Surrogate-model predictions

Crystal	Functional	Remark	Interfacial work of separation [J/m^2]
film of yttrium(0001) on B-ended rhenium diboride (0001)	ML-estimated r²SCAN+rVV10	this method has passed no lab check, and failed one on pairs that react	3.8